Learned estimates of DFT results for possibly hypothetical materials:

| Crystal | Symmetry | Case | Functional | Remark | Result |
|---|---|---|---|---|---|
| ZnGa$_{2}$O$_{4}$ (110) with a Ta$_{2}$Se$_{3}$ (10$\bar{1}$) overlayer | - | - | ML-r2SCAN+rVV10 with HSE06 band edges | this method failed a lab check | Φ$_{Bn}$ 0.6 eV |
| (110)-oriented V$_{2}$MoOs surface | Fm$\bar{3}$m | - | ML-r2SCAN | - | workfunction 4.8 eV |
| Sr4Al2Si2O11 | C2 | (100) surface, from the bulk band edges | ML-r2SCAN | - | IP 6.2 eV |
| monolayer antimonene on HfN(100) | - | - | ML-r2SCAN+rVV10 with HSE06 band edges | this method failed a lab check | Φ$_{Bn}$ 0.6 eV |
| W2FeGa2 | P4/mbm | Fe and W on each other's sites, charge: 0 | ML-r2SCAN | - | antisite pair formation energy (nearby sites) 0.6 eV |
| Li$_{2}$ZnCu$_{2}$Bi | Cmcm | - | ML-r2SCAN, quasi-harmonic to first order | - | α$_{V}$/3 at room temperature (r2SCAN) 25 ×10⁻⁶ K⁻¹ |
| PdIrInGe | P4/nmm | - | ML-r2SCAN | - | Drude plasma energy ħΩ_p 5.6 eV |
| amorphous GaLaO3 on In2AsP | - | - | ML-r2SCAN with hybrid band edges | a learned potential made the glass; this method failed a lab check | CBM of GaLaO$_{3}$ relative to In$_{2}$AsP 2.4 eV |
| (110)-oriented Cs$_{2}$InH$_{2}$ surface | I4/mmm | - | ML-r2SCAN+rVV10 | - | workfunction 2.0 eV |
| MnCo5Ge2Mo3C | Fd-3m | - | ML-r2SCAN | - | predicted electronic band gap 0.0 eV |
| Tl2CaBi2Nb4O15 | Cmc21 | - | ML-r2SCAN | - | r2SCAN electronic dielectric constant 5.6 |
| Au with Ta in solid solution (600 K) | - | - | ML-r2SCAN | - | ΔG$_{seg}$ at grain boundaries -0.2 eV |